Estimated by a model fitted to DFT

| Compound | System | Theory | E_bind for F_O^+ + La_Hf^0 -> (F_O-La_Hf)^+ (positive if bound) [eV] |
|---|---|---|---|
| m-HfO2 | La_Hf-F_O pair | ML-predicted DFT-HSE06 | 0.33 |